Output of a DFT surrogate for possibly hypothetical materials:

Task: estimate the ML-r2SCAN result for V<sub>Rh</sub><sup>0</sup> in Rh<sub>3</sub>Mg (Pm-3m) (in the rhodium-rich limit).
Answer: formation enthalpy 1.37 eV